| Compound | Theory | Remark | Electron barrier [eV] |
|---|---|---|---|
| a-Hf₀.₉Ba₀.₁O₁.₉ deposited on GaN | ML-r2SCAN with hybrid band edges | a learned potential made the glass; this method failed a lab check | 2.0 |
| a-PYO₄ deposited on Ga₂AsP | ML-r2SCAN with hybrid band edges | a learned potential made the glass; this method failed a lab check | 2.9 |
| a-Hf₀.₇Ta₀.₃O₂.₁₅ deposited on monolayer WSe₂ | ML-r2SCAN with hybrid band edges | a learned potential made the glass; this method failed a lab check | 1.0 |
| a-Ca₀.₅Si₀.₅O₁.₀₉N₀.₂₇ deposited on monolayer MoS₂ | ML-r2SCAN with hybrid band edges | a learned potential made the glass; this method failed a lab check | 3.1 |
| a-B₀.₉P₀.₁O₁.₆ deposited on Si₃Ge | ML-r2SCAN with hybrid band edges | a learned potential made the glass; this method failed a lab check | 4.0 |
| amorphous RaO on GaN | ML-r2SCAN with hybrid band edges | a learned potential made the glass; this method failed a lab check | 0.6 |
| amorphous In0.7Y0.3O1.09N0.27 on 4H-SiC | ML-r2SCAN with hybrid band edges | a learned potential made the glass; this method failed a lab check | -1.8 |
| amorphous Y2O3 on Ge | ML-r2SCAN with hybrid band edges | a learned potential made the glass; this method failed a lab check | 2.4 |
| a-Sc₀.₈Ga₀.₂O₁.₅ deposited on InP | ML-r2SCAN with hybrid band edges | a learned potential made the glass; this method failed a lab check | 2.4 |
| a-Ga₀.₆Ta₀.₄O₁.₉ deposited on 4H-SiC | ML-r2SCAN with hybrid band edges | a learned potential made the glass; this method failed a lab check | 0.3 |
| a-Er₀.₆Al₀.₄O₁.₅ deposited on GaN | ML-r2SCAN with hybrid band edges | a learned potential made the glass; this method failed a lab check; 4f levels left out | 1.8 |
| amorphous Zr0.9Ga0.1O1.95 on GaN | ML-r2SCAN with hybrid band edges | a learned potential made the glass; this method failed a lab check | 1.4 |
| a-Sc₀.₈Y₀.₂O₁.₅ deposited on GaN | ML-r2SCAN with hybrid band edges | a learned potential made the glass; this method failed a lab check | 1.6 |
| a-Y₀.₉Hf₀.₁O₁.₅₅ deposited on monolayer MoS₂ | ML-r2SCAN with hybrid band edges | a learned potential made the glass; this method failed a lab check | 3.4 |
| a-Hf₀.₅Si₀.₅O₁.₄₅N₀.₃₆ deposited on monolayer MoSe₂ | ML-r2SCAN with hybrid band edges | a learned potential made the glass; this method failed a lab check | 1.8 |
| a-Mg₂Nd₂O₅ deposited on monolayer WSe₂ | ML-r2SCAN with hybrid band edges | a learned potential made the glass; this method failed a lab check; 4f levels left out | 2.7 |
| a-Ta₀.₇Ga₀.₃O₂.₂ deposited on Si | ML-r2SCAN with hybrid band edges | a learned potential made the glass; this method failed a lab check | 0.8 |
| a-Si₀.₈Sm₀.₂O₁.₉ deposited on Si | ML-r2SCAN with hybrid band edges | a learned potential made the glass; this method failed a lab check; 4f levels left out | 2.5 |
| a-Hf₀.₈Y₀.₂O₁.₉ deposited on monolayer WSe₂ | ML-r2SCAN with hybrid band edges | a learned potential made the glass; this method failed a lab check | 1.8 |
| amorphous Sc2O3 on SiGe | ML-r2SCAN with hybrid band edges | a learned potential made the glass; this method failed a lab check | 2.0 |
| a-Ti₀.₉Zr₀.₁O₂ deposited on Ge | ML-r2SCAN with hybrid band edges | a learned potential made the glass; this method failed a lab check | 1.1 |
| a-GaO₀.₃₃N₀.₇₈ deposited on GaN | ML-r2SCAN with hybrid band edges | a learned potential made the glass; this method failed a lab check | 0.0 |
| amorphous In0.7Ti0.3O1.65 on InGaAs2 | ML-r2SCAN with hybrid band edges | a learned potential made the glass; this method failed a lab check | 0.5 |
| a-SiO₁.₇₁N₀.₁₉ deposited on GaN | ML-r2SCAN with hybrid band edges | a learned potential made the glass; this method failed a lab check | 3.8 |